Estimates for ideal, clean interfaces

compound; functional; remark; result
Pm-3m LaPb3(111) on R-3m KSmS2(0001); surrogate r2SCAN+rVV10; this method failed a lab check: work of separation; work of separation per unit area 0.26 J/m^2
P-3m1 CaMg2N2(10-11) on P2/c MgWO4(010); surrogate r2SCAN+rVV10; -; work of separation per unit area 0.88 J/m^2
film of rhombohedral thallium bismuth sulfide (0001) on rhombohedral NaTmS₂ (0001); surrogate r2SCAN+rVV10; -; work of separation per unit area 0.92 J/m^2
film of iridium (001) on VSi-terminated trivanadium silicide (001); surrogate r2SCAN+rVV10; this method has passed no lab check, and failed one on pairs that react; interface separation energy 6.14 J/m^2
film of cubic rubidium hexachloroplumbate (111) on cubic germanium telluride (111); surrogate r2SCAN+rVV10; -; work of separation per unit area 0.92 J/m^2
film of NaCl-type lanthanum bismuthide (100) on orthorhombic barium disilicate (100); surrogate r2SCAN+rVV10; this method failed a lab check: work of separation; work of separation per unit area 0.63 J/m^2
film of osmium (0001) on O-terminated PtCoO₂ (0001); surrogate r2SCAN+rVV10; this method has passed no lab check, and failed one on pairs that react; interface separation energy 3.31 J/m^2
film of tetragonal palladium sulfide (001) on tetragonal Ba₂ZrO₄ (001); surrogate r2SCAN+rVV10; -; work of separation per unit area 1.1 J/m^2